Learned estimates of DFT results for known or invented materials.

* AgCoS<sub>2</sub> (space group P2<sub>1</sub>/m): ML-r²SCAN with spin–orbit coupling conduction spin splitting 0.0 meV